Estimates, from a fitted model

# ML-estimated melting point [K]; ML-estimated polycrystalline bulk modulus [GPa]; ML-estimated formation enthalpy per atom [eV/atom]; ML-estimated atomic volume Ω [Å³/atom]
Sc6Si16Co7: 1700 140 -0.67 14.36
LuAsS3: 1200 38.6 -1.19 22.7
BaIn2GeSe6: 1200 34.1 -0.95 28.4
Cd2InAsO6 (Cmc21, no. 36): 1500 118 -1.60 13.14
EuYO3 (europium yttrium oxide): 2500 146 -3.73 14.49
CuIrF6 (copper iridium fluoride): 700 31.8 -1.64 12.46
K0.33Cs0.67Cl: 890 17.5 -2.29 35.6
LiS (lithium sulfide): 920 31.8 -1.14 16.98